{"compound": "Bi(0001)/Ta-terminated ε-Fe2N-structured Ta2N(0001) stack", "method": "ML-r2SCAN+rVV10", "remark": "this method failed a lab check", "work of separation [J/m²]": 1.98}
{"compound": "W(110)/molybdenum disilicide-structured MoSi2(001) stack", "method": "ML-r2SCAN+rVV10", "remark": "this method failed a lab check", "work of separation [J/m²]": 4.87}
{"compound": "Ir(111)/B-terminated aluminium diboride-structured AlB2(0001) stack", "method": "ML-r2SCAN+rVV10", "remark": "this method failed a lab check", "work of separation [J/m²]": 4.24}
{"compound": "Ni(111) on Ta2Si(112) (CuAl2 structure)", "method": "ML-r2SCAN+rVV10", "remark": "this method failed a lab check", "work of separation [J/m²]": 4.57}
{"compound": "Y(0001)/CuAl2-structured Ta2Si(112) stack", "method": "ML-r2SCAN+rVV10", "remark": "this method failed a lab check", "work of separation [J/m²]": 3.20}
{"compound": "Ca(001)/FeB-structured TiSi(001) stack", "method": "ML-r2SCAN+rVV10", "remark": "this method failed a lab check", "work of separation [J/m²]": 1.61}
{"compound": "CoAl(110)/anti-rutile-structured Ti2N(110) stack", "method": "ML-r2SCAN+rVV10", "remark": "this method failed a lab check", "work of separation [J/m²]": 3.21}
{"compound": "Pt(111)/TaN(10−11) (ε-TaN type) stack", "method": "ML-r2SCAN+rVV10", "remark": "this method failed a lab check", "work of separation [J/m²]": 3.95}
{"compound": "Sn(100)/Al-terminated 211 MAX-structured Ti2AlC(0001) stack", "method": "ML-r2SCAN+rVV10", "remark": "this method failed a lab check", "work of separation [J/m²]": 1.46}
{"compound": "CuZn(110)/ZrO2(101) (tetragonal zirconia type) stack", "method": "ML-r2SCAN+rVV10", "remark": "this method failed a lab check", "work of separation [J/m²]": 0.77}
{"compound": "Pt(001)/rock salt-structured HfN(001) stack", "method": "ML-r2SCAN+rVV10", "remark": "this method failed a lab check", "work of separation [J/m²]": 4.62}
{"compound": "NiAl(110)/In2O3(110) (bixbyite type) stack", "method": "ML-r2SCAN+rVV10", "remark": "this method failed a lab check", "work of separation [J/m²]": 1.86}